Surrogate-model predictions

- cubic LaZn (110) on tetragonal ThOTe (001): surrogate r2SCAN+rVV10 (remark: this method failed a lab check: work of separation) ideal work of separation (W_sep) 1.01 J m-2
- P6/mmm YB2(11-20) on Ibam V6Si5(011): surrogate r2SCAN+rVV10 ideal work of separation (W_sep) 3.11 J m-2
- trigonal Ni2In3 (10-10) on orthorhombic Cu3Al (021): surrogate r2SCAN+rVV10 ideal work of separation (W_sep) 3.13 J m-2
- Fm-3m Pd(100) on Cc Ga2Se3(010): surrogate r2SCAN+rVV10 (remark: this method failed a lab check: work of separation) ideal work of separation (W_sep) 1.93 J m-2
- tetragonal ZrSiS (001) on tetragonal HfO2 (001): surrogate r2SCAN+rVV10 (remark: this method failed a lab check: work of separation) ideal work of separation (W_sep) 1.79 J m-2
- rhombohedral Zr3O (0001) on hexagonal TiB2 (0001): surrogate r2SCAN+rVV10 ideal work of separation (W_sep) 6.79 J m-2
- hexagonal TiSe (10-10) on orthorhombic Pd3B (010): surrogate r2SCAN+rVV10 ideal work of separation (W_sep) 1.93 J m-2
- cubic Pd (100) on trigonal Sm2O2S (01-11): surrogate r2SCAN+rVV10 (remark: this method failed a lab check: work of separation) ideal work of separation (W_sep) 1.62 J m-2
- rhombohedral CdCl2 (0001) on rhombohedral CaMgC2O6 (10-14): surrogate r2SCAN+rVV10 ideal work of separation (W_sep) 0.21 J m-2
- Pnma PtSi(101) on Fddd TiSi2(010): surrogate r2SCAN+rVV10 ideal work of separation (W_sep) 2.84 J m-2
- cubic YNi2 (111) on cubic YbPd (111): surrogate r2SCAN+rVV10 ideal work of separation (W_sep) 3.37 J m-2
- cubic Ta (111) on cubic Pd (111): surrogate r2SCAN+rVV10 ideal work of separation (W_sep) 4.91 J m-2
- hexagonal PtSn (10-11) on tetragonal CoPt (101): surrogate r2SCAN+rVV10 ideal work of separation (W_sep) 2.82 J m-2
- orthorhombic ZrSi (010) on orthorhombic Sb2S3 (100): surrogate r2SCAN+rVV10 (remark: this method failed a lab check: work of separation) ideal work of separation (W_sep) 1.08 J m-2
- tetragonal Nb3B2 (111) on tetragonal CuAu (110): surrogate r2SCAN+rVV10 ideal work of separation (W_sep) 3.66 J m-2
- I41/amd YSi2(103) on Pmc21 ScAlN2(010) [wurtzite (10-10)]: surrogate r2SCAN+rVV10 (remark: this method failed a lab check: work of separation) ideal work of separation (W_sep) 1.63 J m-2
- Pnma BaCu2S2(100) on 4H SiC(10-10): surrogate r2SCAN+rVV10 ideal work of separation (W_sep) 2.51 J m-2
- tetragonal NbRu (101) on tetragonal CuPN2 (101): surrogate r2SCAN+rVV10 (remark: this method failed a lab check: work of separation) ideal work of separation (W_sep) 3.49 J m-2
- TiN (001) on Bi2O3 (−101): surrogate r2SCAN+rVV10 (remark: this method failed a lab check: a work of adhesion's change between two substrates) separation work 1.26 J m-2
- cubic Co2FeAl (110) on cubic Ca (100): surrogate r2SCAN+rVV10 ideal work of separation (W_sep) 2.37 J m-2
- cubic YbIn (111) on TiSi2 (001) [Fddd]: surrogate r2SCAN+rVV10 ideal work of separation (W_sep) 2.15 J m-2
- Ta(110) on NbC(001) (rock salt structure): surrogate r2SCAN+rVV10 (remark: this method has passed no lab check, and failed one on pairs that react) separation work 3.94 J m-2
- Fd-3m ZrW2(111) on Fm-3m LuS(100): surrogate r2SCAN+rVV10 ideal work of separation (W_sep) 2.5 J m-2
- rhombohedral LaCuO3 (10-14) on rhombohedral LaAlO3 (11-20): surrogate r2SCAN+rVV10 (remark: this method failed a lab check: work of separation) ideal work of separation (W_sep) 3.23 J m-2
- cubic Fe3O4 (110) on tetragonal Ti2N (111): surrogate r2SCAN+rVV10 ideal work of separation (W_sep) 3.45 J m-2
- hexagonal MnAs (10-10) on tetragonal Hf5Te4 (110): surrogate r2SCAN+rVV10 ideal work of separation (W_sep) 0.98 J m-2
- hexagonal MoN (11-20) on cubic MgAl2O4 (111): surrogate r2SCAN+rVV10 (remark: this method failed a lab check: work of separation) ideal work of separation (W_sep) 2.78 J m-2
- monoclinic Ni3Sn4 (100) on tetragonal CaWO4 (101): surrogate r2SCAN+rVV10 (remark: this method failed a lab check: work of separation) ideal work of separation (W_sep) 0.96 J m-2
- P-62m TaN(10-11) on Cmcm ZrSi(010): surrogate r2SCAN+rVV10 ideal work of separation (W_sep) 3.03 J m-2
- Ga(010) on YVO4(110) (zircon structure): surrogate r2SCAN+rVV10 (remark: this method failed a lab check: a work of adhesion's change between two substrates) separation work 0.61 J m-2
- tetragonal RuO2 (100) on rhombohedral Ti8C5 (01-12): surrogate r2SCAN+rVV10 ideal work of separation (W_sep) 4.88 J m-2
- Fm-3m Co(110) on P21/m TaS3(10-2): surrogate r2SCAN+rVV10 ideal work of separation (W_sep) 2.09 J m-2